Every entry in this file is a machine-learned estimate of what the listed functional would return, not a calculated or measured result. Some random noise has been added.

Turning to the WGe2/Ge(111) heterointerface hosting an interstitial Sc atom (remark: an idealized interface), the ML-r2SCAN dopant segregation energy (positive if the dopant prefers the semiconductor interior to every interface site) amounts to -1.68 eV.
With the ML-r2SCAN functional, the segregation energy (dopant energy at the best interface site minus that inside the semiconductor) for one Mn atom in an interstitial position where W meets Ge(001) (remark: an idealized interface) works out to -2.8 eV.
In this work, the work of separation after relaxation for an overlayer of Zn(0001) on corundum-type Al2O3(0001) with 8.9 Cl atoms per square nanometre at the buried interface (remark: not checked against measurements) at the ML-r2SCAN level is about 0.7 J/m2.
Within ML-r2SCAN, the bulk-to-interface segregation energy for Zn occupying one Si site at the interface of PdGa (relaxed from COD 8103055) on Si(001) (remark: an idealized interface) comes to about -1.7 eV.
For Fe substituting for Ge paired with the Ru interstitial at nearest-neighbour distance in SiGe, ML-HSE06 gives the pair dissociation energy (energy needed to split the neutral pair into isolated neutral defects) as 1.51 eV.
For the nearest-neighbour pair of the Cl_i defect and Fe occupying one Ga site in wurtzite GaN, we find the ML-HSE06 neutral binding energy (referenced to the two isolated neutral defects, positive if pairing is favoured) to be 1.60 eV.
Next is a dopant-vacancy complex of composition CMg2V in silicon, where ML-HSE06 puts the total complex binding energy (summed formation energies of the neutral constituents minus that of the neutral cluster) at 4.2 eV.
Modelling an interface holding S at a dose of 1.2e15 cm^-2 between Pd(001) and HfO2(-111) (baddeleyite structure) (remark: this method failed a lab check: a work of adhesion's change between two substrates) with ML-r2SCAN+rVV10, one finds that the work of adhesion (energy per area to part the interface into relaxed surfaces, leaving the impurity where the energy is lower) is 0.6 J/m2.
We report the ML-HSE06 interstitial-to-cluster binding energy for the defect in Si (Fd-3m) made by adding Nb at an interstitial site to a vacancy decorated with one Be on adjacent substitutional sites (remark: all defects neutral) as 2.82 eV.
